compound & symmetry & system & theory & remark & result \\
\hline
Mg₄AuPd₃ & P4/mmm & - & ML-r2SCAN & - & modulus of elasticity in shear 35.0 GPa \\
YPt₆Ge & P4/mmm & (100) slab & ML-r2SCAN & - & surface energy σ 1.66 J m⁻² \\
Ti₅AuAl₂ & I4/mmm & (112) slab & ML-r2SCAN & - & E_vac − EF 3.93 eV \\
SrAgBF₆ & P2₁/m & - & ML-r2SCAN & - & average electron effective mass 0.69 mₑ \\
Lu₂Mg₅O₈ & I4/mmm & (001) slab, from the bulk band edges & ML-r2SCAN+U & - & VBM depth below vacuum 4.95 eV \\
Ir₅Te₆ & R-3m & - & ML-r2SCAN+D4 & - & bulk elastic modulus 113 GPa \\
amorphous SiO2/HfO2 with an oxide layer of 75% Po and 25% Mg & - & - & ML-r2SCAN & a learned potential made the glass; this method failed a lab check; the HfO2 is largely crystalline & Vt shift -0.782 V \\
YIn₂O₄Te & P4/mmm & - & ML-r2SCAN & - & bulk elastic modulus 110 GPa \\
Cu₃In₂GaSe₆ & C2 & Mg_Ga & ML-r2SCAN with HSE06 band edges & further charges may be stable & charge-state transition level (0/-1) referenced to the VBM 0.03 eV \\
La₀.₅Bi₀.₅Al₀.₇₅Sc₀.₂₅O₃/NaTaₓSb₁₋ₓO₃ (x = 0.25) heterostructure on a (001) PbTiO₃ substrate & - & - & an ML model of a dielectric-dependent hybrid + SOC & this method failed a lab check & conduction band lineup (NaTa₀.₂₅Sb₀.₇₅O₃ measured from La₀.₅Bi₀.₅Al₀.₇₅Sc₀.₂₅O₃) -1.03 eV \\
Cu₂HfSe₃ & C2/m & (001) slab & ML-r2SCAN+rVV10 & - & VBM depth below vacuum 5.22 eV \\
Sn3MoO6 & C2/c & - & ML-r2SCAN+rVV10, without spin-orbit coupling, over all directions & - & average electron effective mass 2.10 mₑ \\
ScPb/a-ZrO₂ & - & - & ML-r2SCAN & a learned potential made the glass; this method failed a lab check & Φm,eff 3.57 eV \\
Zn₅Sc₅Co₈Sb₂₀ & Amm2 & - & ML-r2SCAN & - & modulus of elasticity in shear 44.1 GPa \\
LaTa3N6 & P21/m & neutral N vacancy, N-rich & ML-r2SCAN & - & formation energy E_f 0.42 eV \\
Ba0.5Ca0.5TiO3/AgSbO3 on BiScO3(001) & - & - & an ML model of a dielectric-dependent hybrid + SOC & this method failed a lab check & valence band lineup (Ba₀.₅Ca₀.₅TiO₃ measured from AgSbO₃) -0.40 eV \\